Estimates for ideal, clean interfaces

Within ML-predicted r2SCAN+rVV10, Mg (10-10)/FeSi2 (010) (remark: this method failed a lab check: work of separation) is found to have an ideal work of separation of 1.9 J m⁻².
Within ML-predicted r2SCAN+rVV10, AuSn (10-11)/Ti8C5 (01-12) is found to have an ideal work of separation of 2.6 J m⁻².
Within ML-predicted r2SCAN+rVV10, ThSiO4 (110)/LiCl (100) is found to have an ideal work of separation of 0.6 J m⁻².
CsCuO (100)/Ca3SnO (110) was studied in ML-predicted r2SCAN+rVV10, where its ideal work of separation equals 0.7 J m⁻².
Within ML-predicted r2SCAN+rVV10, NdZn (111)/GaSb (111)A (remark: this method failed a lab check: work of separation) is found to have an ideal work of separation of 2.1 J m⁻².
Within ML-predicted r2SCAN+rVV10, TbTe (100)/Zr2N2S (0001) (remark: this method failed a lab check: work of separation) is found to have an ideal work of separation of 0.9 J m⁻².
Within ML-predicted r2SCAN+rVV10, Al3Sc (111) deposited on fluorite-type ThO2 (110) (remark: this method failed a lab check: a work of adhesion's change between two substrates) is found to have an ideal work of separation of 1 J m⁻².
I4/mcm Ta2B(001) on I4/mcm W2B(001) was studied in ML-predicted r2SCAN+rVV10, where its ideal work of separation equals 7.8 J m⁻².
Fd-3m LuRh2(100) on Pm-3m SmRh(100) was studied in ML-predicted r2SCAN+rVV10, where its ideal work of separation equals 4.1 J m⁻².
Within ML-predicted r2SCAN+rVV10, C2/m CuAl(11-2) on I-42d AgInS2(101) (remark: this method failed a lab check: work of separation) is found to have an ideal work of separation of 1.4 J m⁻².
Within ML-predicted r2SCAN+rVV10, Ni3Ge (110)/Cu3Al (100) is found to have an ideal work of separation of 3.9 J m⁻².
Within ML-predicted r2SCAN+rVV10, WN (0001)/CuGaSe2 (103) (remark: this method failed a lab check: work of separation) is found to have an ideal work of separation of 2.7 J m⁻².